Surrogate-model predictions

{"compound": "tetragonal Ta₅Si₃(110)/cubic LaPb₃(110)", "method": "ML-predicted r2SCAN+rVV10", "interfacial work of separation [J m-2]": 2.44}
{"compound": "rock-salt InTe(100)/cubic InAs(100)", "method": "ML-predicted r2SCAN+rVV10", "remark": "this method failed a lab check: work of separation", "interfacial work of separation [J m-2]": 0.77}
{"compound": "Pm-3m HoRh(100) on Fm-3m Pb(111)", "method": "ML-predicted r2SCAN+rVV10", "interfacial work of separation [J m-2]": 2.47}
{"compound": "P21/m ZrS3(001) on P63/mmc SrIn2P2(0001)", "method": "ML-predicted r2SCAN+rVV10", "interfacial work of separation [J m-2]": 1.11}
{"compound": "tetragonal Co₂B(101)/orthorhombic Ag₂BaSnS₄(010)", "method": "ML-predicted r2SCAN+rVV10", "remark": "this method failed a lab check: work of separation", "interfacial work of separation [J m-2]": 1.59}
{"compound": "hexagonal Ti₂AlC(0001)/orthorhombic La₂TiO₅(100)", "method": "ML-predicted r2SCAN+rVV10", "remark": "this method failed a lab check: work of separation", "interfacial work of separation [J m-2]": 2.52}
{"compound": "L12 ScRh₃(110)/cubic K₂O(110)", "method": "ML-predicted r2SCAN+rVV10", "remark": "this method failed a lab check: work of separation", "interfacial work of separation [J m-2]": 1.34}
{"compound": "CsCl-type TlCl(110)/cubic AlP(100)", "method": "ML-predicted r2SCAN+rVV10", "interfacial work of separation [J m-2]": 0.89}
{"compound": "bcc Ta(100)/hexagonal AuSn(10-10)", "method": "ML-predicted r2SCAN+rVV10", "interfacial work of separation [J m-2]": 3.2}
{"compound": "tetragonal Ti₅Se₄(100)/rock-salt HoS(100)", "method": "ML-predicted r2SCAN+rVV10", "interfacial work of separation [J m-2]": 0.7}
{"compound": "cubic TaN(100)/monoclinic Ag₂SiS₃(001)", "method": "ML-predicted r2SCAN+rVV10", "remark": "this method failed a lab check: work of separation", "interfacial work of separation [J m-2]": 0.81}
{"compound": "tetragonal BaTiO₃(100)/cubic Ar(110)", "method": "ML-predicted r2SCAN+rVV10", "interfacial work of separation [J m-2]": 0.18}
{"compound": "P4/mmm TaRu(101) on R-3m CdCN2(01-12)", "method": "ML-predicted r2SCAN+rVV10", "remark": "this method failed a lab check: work of separation", "interfacial work of separation [J m-2]": 2.21}
{"compound": "cubic ThN(111)/L12 Ni₃Si(111)", "method": "ML-predicted r2SCAN+rVV10", "interfacial work of separation [J m-2]": 3.98}
{"compound": "P63/mmc Ta2GaC(0001) on Pm-3m YAg(111)", "method": "ML-predicted r2SCAN+rVV10", "interfacial work of separation [J m-2]": 3.42}
{"compound": "Pmmn Ag3Sn(100) on I41/amd YSi2(001)", "method": "ML-predicted r2SCAN+rVV10", "interfacial work of separation [J m-2]": 1.59}